Estimates for ideal, clean interfaces

ML-estimated r2SCAN+rVV10 predicts that cubic ScPt(110) on tetragonal ScVO4(101) (remark: this method failed a lab check: work of separation) has a work of separation of 1.9 J/m^2.

ML-estimated r2SCAN+rVV10 gives cubic TaIr3(100) on C15 YRh2(111) a work of separation of 4.5 J/m^2.

ML-estimated r2SCAN+rVV10 predicts that hcp Tl(0001) on orthorhombic SrSn(001) has a work of separation of 0.9 J/m^2.

ML-estimated r2SCAN+rVV10 predicts that P63/mmc Ru(10-11) on P63/mmc Os(0001) has a work of separation of 6.3 J/m^2.

ML-estimated r2SCAN+rVV10 predicts that rhombohedral Ti2O3(01-12) on antifluorite Ir2P(110) has a work of separation of 2.2 J/m^2.

ML-estimated r2SCAN+rVV10 predicts that Pnma SrNbO3(100) on P-4m2 Si3Ge(110) [diamond structure (100)] (remark: this method failed a lab check: work of separation) has a work of separation of 1.9 J/m^2.

ML-estimated r2SCAN+rVV10 predicts that orthorhombic SnS(100) on cubic RbCaF3(110) has a work of separation of 0.4 J/m^2.

ML-estimated r2SCAN+rVV10 predicts that CsCl-type TbZn(100) on L12 Ni3Si(111) has a work of separation of 3.6 J/m^2.

ML-estimated r2SCAN+rVV10 predicts that P6/mmm YGa2(0001) on P63/mmc MnAs(10-10) has a work of separation of 2.1 J/m^2.

ML-estimated r2SCAN+rVV10 predicts that body-centered tetragonal In(001) on cubic Laves phase HfMo2(100) has a work of separation of 3.1 J/m^2.

ML-estimated r2SCAN+rVV10 gives 4H SiC(0001)A on P-3m1 SrMg2N2(0001) a work of separation of 2.8 J/m^2.

ML-estimated r2SCAN+rVV10 gives tetragonal NbAs(001) on rhombohedral Al2O3(01-12) (remark: this method failed a lab check: work of separation) a work of separation of 2.4 J/m^2.

ML-estimated r2SCAN+rVV10 gives L12 HfIr3(111) on orthorhombic Pd3B(010) a work of separation of 3.5 J/m^2.

ML-estimated r2SCAN+rVV10 predicts that antifluorite Rh2P(111) on cubic TmAu(110) has a work of separation of 3.2 J/m^2.

ML-estimated r2SCAN+rVV10 predicts that bcc Cr(100) on tetragonal Hf2Ge(112) has a work of separation of 2.9 J/m^2.

ML-estimated r2SCAN+rVV10 predicts that WC-type ZrTe(10-11) on trigonal BaSb2O6(10-12) (remark: this method failed a lab check: work of separation) has a work of separation of 2.6 J/m^2.

ML-estimated r2SCAN+rVV10 predicts that orthorhombic LaRh(010) on orthorhombic Sb2S3(100) (remark: this method failed a lab check: work of separation) has a work of separation of 1.9 J/m^2.

ML-estimated r2SCAN+rVV10 gives monoclinic TaSb2(20-1) on rhombohedral RhF3(01-12) (remark: this method failed a lab check: work of separation) a work of separation of 1.6 J/m^2.

ML-estimated r2SCAN+rVV10 gives Pm-3m ScPt(110) on P4/mmm TiAlN2(110) [rock salt (100)] a work of separation of 1.7 J/m^2.

ML-estimated r2SCAN+rVV10 predicts that hexagonal TlInS2(0001) on cubic GaP(111)B has a work of separation of 0.5 J/m^2.

ML-estimated r2SCAN+rVV10 predicts that B20 PdGa(110) on cubic NbC(100) has a work of separation of 1.9 J/m^2.

ML-estimated r2SCAN+rVV10 gives tetragonal Y2BiO2(001) on tetragonal Sn(101) a work of separation of 2.1 J/m^2.

ML-estimated r2SCAN+rVV10 predicts that Fm-3m ThP(100) on Pm-3m MgAg(100) has a work of separation of 1.5 J/m^2.

ML-estimated r2SCAN+rVV10 gives tetragonal TiAl3(112) on rhombohedral AgInO2(11-20) (remark: this method failed a lab check: work of separation) a work of separation of 2.4 J/m^2.

ML-estimated r2SCAN+rVV10 predicts that I41/amd Sn(110) on P4/mmm NbIr(110) has a work of separation of 3.1 J/m^2.

ML-estimated r2SCAN+rVV10 gives α-Ta(110) on orthorhombic TcP3(100) (remark: this method failed a lab check: work of separation) a work of separation of 4.1 J/m^2.

ML-estimated r2SCAN+rVV10 predicts that Pm-3m LuMg(100) on R-3c Ga2O3(01-12) (remark: this method failed a lab check: work of separation) has a work of separation of 3.7 J/m^2.

ML-estimated r2SCAN+rVV10 gives P63/mmc Zr3Al3C5(0001) on P63/mmc Ti2GaN(0001) a work of separation of 3.9 J/m^2.

ML-estimated r2SCAN+rVV10 gives C49 ZrSi2(001) on monoclinic LaNbO4(010) (remark: this method failed a lab check: work of separation) a work of separation of 1 J/m^2.

ML-estimated r2SCAN+rVV10 predicts that P6/mmm ThNi2(10-11) on Fm-3m TiN(100) has a work of separation of 1.9 J/m^2.

ML-estimated r2SCAN+rVV10 predicts that cubic MgAu(100) on trigonal MgBe2N2(10-11) (remark: this method failed a lab check: work of separation) has a work of separation of 0.8 J/m^2.

ML-estimated r2SCAN+rVV10 gives hexagonal TiB2(10-12) on tetragonal TiAl(110) a work of separation of 3.9 J/m^2.